{"formula": "a-Ta–Ge–Se (24 at.% Ta, 20 at.% Ge and 56 at.% Se)", "xc": "ML-DFT (r2SCAN)", "remark": "a learned potential made the glass", "zero-frequency dielectric constant": 15.3}
{"formula": "Re₂Ga₂Zr₉La₃N₉", "sg": "No. 123", "case": "point defect V_Re[0], in the rhenium-rich limit", "xc": "ML-DFT (r2SCAN)", "E_form [eV]": 1.36}
{"formula": "Ni2Ga3 on CdTe(110)", "xc": "ML-DFT (r2SCAN)", "energy per unit interface area [J/m2]": 1.10}
{"formula": "LaZr2Cr4Te11", "sg": "I222", "xc": "ML-r²SCAN+rVV10", "plasma energy [eV]": 1.18}